These calculated values have been blurred a little, so none is exact.

Property: complex binding energy (neutral defects, positive = bound); system: the Li-O pair (Li_Ga–O_N) in wurtzite gallium nitride; approximate HSE06 value: 3.91 eV.
If you need the complex binding energy (neutral defects, positive = bound) for the F-vacancy pair (F_O–V_O) in rutile titanium dioxide (P42/mnm, tetragonal) (remark: sensitive to the host's soft mode), approximate HSE06 gives about -0.20 eV.
The metastable (−/0) thermodynamic transition level below the conduction band edge for the P-H pair (P_Si–H_i) in zirconium silicate (ZrSiO4) (I41/amd, tetragonal), according to approximate HSE06, is about 0.60 eV.
If approximate r²SCAN is used for V_Ti-mediated Re_Ti diffusion in hcp titanium (P63/mmc, hexagonal), the resulting activation energy of diffusion is 2.86 eV.
The approximate r²SCAN value of the E_m (3D, upper bound) for interstitial Pd diffusion in rhombohedral yttrium oxyfluoride (R-3m, rhombohedral, q = 0) is about 1.82 eV.
Using approximate r²SCAN, we find that the ΔE relative to the closest pair (lowest found, q = -1, d = 5.67 Å) for the N-Si pair (N_As–Si_As) in zinc-blende gallium arsenide is 0.2 eV.
For the Gibbs energy of GB segregation for P in hcp Co at 800 K, the approximate r²SCAN value is about -0.3 eV.
We report the approximate r2SCAN+rVV10 work of separation for Fm-3m Rh(111) on a R-3m PdCoO2(01-15) substrate as about 3.08 J/m^2.
